# Values estimated by a neural network

When YGe3(010) [Cmcm] deposited on SrO(100) [Fm-3m], lattice match 2 is calculated with ML-r²SCAN+rVV10 with HSE06 band edges (remark: this method failed a lab check), the n-SBH is 0.83 eV.
We ran ML-r²SCAN+rVV10 with HSE06 band edges on NbGe2(10-10) [P6222] deposited on Ga2O3(01-12) [R-3c] (remark: this method failed a lab check) and found that its n-SBH is 0.83 eV.